Estimates, from a fitted model

Columns: ML-estimated elastic constant C44 [GPa]; ML-estimated shear modulus G [gigapascals]; ML-estimated Debye temperature Θ_D [kelvin]; ML-estimated fusion temperature [K]; ML-estimated formation enthalpy [eV/atom]
Al0.8In1.2O3, 93 88 551 2200 -2.53
Ni0.3Au0.7, 60 40.8 212 1300 0.03
K1.8Rb0.2SeBr6, 9.1 7.6 144 810 -1.00
RbBaF3, 14.0 17.4 245 1300 -3.64
Tl2BaSbF9, 12.8 12.3 179 760 -2.72
AuZnBr2F7, 11.5 10.7 182 510 -1.35
RbNaF2, 14.5 19.0 312 1000 -2.92
Al2MnSi, 88 80 581 1400 -0.29
IrS, 58 71 279 1700 -0.36
K3LiCr2O8, 13.3 14.1 307 990 -2.08
F2, 1.66 3.52 157 78 -0.22
La1.8Zr0.2C3.025, 32.8 45.6 360 2100 -0.36
GaMnPt2, 83 48.3 231 1500 -0.61
NiPt0.97Ga0.03, 118 83 313 1700 -0.12
BaH2S2, 11.7 10.4 203 820 -1.14
Sr3In1.43Co0.57O6, 51 53 384 1900 -2.53
Dy0.9Ba1.1CuO4, 53 58 371 1700 -2.54
V0.3Cr0.7 (Im-3m, no. 229), 86 93 544 2000 -0.02
In17S15, 20.2 20.4 212 1100 -0.66
B2Mo5As, 142 125 466 2300 -0.34
MoCo2O2F6, 25.1 26.5 336 940 -2.29
Sb3.88Te3.12Mo3, 67 58 277 1400 -0.21
Rh4Fe3Mg, 101 71 357 1600 -0.26
Zn3Al2Si3O12 (Ia-3d, no. 230), 93 90 682 1800 -2.87
Pt2AlMn (Fm-3m, no. 225), 94 55 252 1700 -0.79
K24Ta3As13, 7.0 8.5 177 1100 -0.62
AlISeO4, 19.0 20.9 267 900 -1.67
Sr3P, 3.76 7.7 169 1200 -0.73
CuS1.84Li0.06, 37.4 28.1 345 950 -0.22
Cu2NiMn, 96 54 350 1300 -0.06
Be0.8Zn0.2Se, 54 46.7 395 1900 -0.92
Ru2TbP2, 93 97 375 2100 -1.07